Surrogate-model predictions

estimated HSE06 run on baddeleyite-type HfO2, Si_Hf–C_i finished: E_bind (Si_Hf^{×} + C_i^{×} → (Si_Hf–C_i)^{×}, energy released on pairing) = 2.19 eV